# Values estimated by a neural network

U$_2$Mo$_3$Si$_4$ (space group P2$_1$/c) was studied in ML-r2SCAN meta-GGA, where its estimated electronic band gap E$_g$ with SOC included equals 0.00 eV.
SiSnMo4Pt3 (space group P-4) was studied in ML-r2SCAN meta-GGA, where its estimated electronic band gap E$_g$ with SOC included equals 0.00 eV.
Within ML-HSE06 hybrid DFT, CsOCN (space group Ima2) is found to have an estimated electronic band gap E$_g$ with SOC included of 6.08 eV.
Within ML-HSE06 hybrid DFT, Li$_2$In$_2$SeS$_3$ (space group C2) is found to have an estimated electronic band gap E$_g$ with SOC included of 2.95 eV.
Rh3MgZn8 (space group I4/mmm) was studied in ML-r2SCAN meta-GGA, where its estimated electronic band gap E$_g$ with SOC included equals 0.00 eV.
Within ML-HSE06 hybrid DFT, Ga7Co21Ir12 (space group C2/m) is found to have an estimated electronic band gap E$_g$ with SOC included of 0.05 eV.
Ba2SnBiAs (space group P21/m) was studied in ML-HSE06 hybrid DFT, where its estimated electronic band gap E$_g$ with SOC included equals 0.16 eV.
Within ML-r2SCAN meta-GGA, HfFePdGa (space group F$\bar{4}$3m) is found to have an estimated electronic band gap E$_g$ with SOC included of 0.00 eV.